Estimates, from a fitted model

# ML-estimated band gap [eV]; ML-estimated highest phonon frequency [cm-1]
BiRbC4N4O4: 3.7, 2079
PtPr4Na2Br6O24: 3.0, 818
BTa4O8: 0.70, 1044
In1.8Ga0.2HgSe4: 1.4, 237
AgGa3Te5: 1.2, 215
Sn0.9372Ge0.0598Se: 0.8, 182
ordered Ca0.5Sr0.5ZrO3: 5.5, 783
CdO0.3Te0.7: 1.0, 377
Ni0.2Ba0.8O: 2.5, 528
Sc1.8Bi0.2S3: 1.7, 387
B0.1Ga0.9As: 1.4, 504
PbIn2P1.8As0.2O8: 3.7, 1122
CuTe2F: 0.8, 260
SbH3SeI4: 1.9, 1430
ZnYRbSe3: 2.5, 241
Ga5TlSe7: 2.2, 300
Cu1.82Ni0.18O: 2.4, 618
Cd3ErSe4I: 2.1, 221
cubic GaAs0.94P0.06 (#216): 1.5, 329
Rb0.95Cs0.05PbBr3: 2.6, 144
CrBi(SeO3)3: 2.7, 879
tetragonal CsNaO (#129): 2.9, 347
trigonal TmBiO3 (#164): 2.8, 615
cubic ordered SrSe0.5S0.5 (#225): 3.9, 197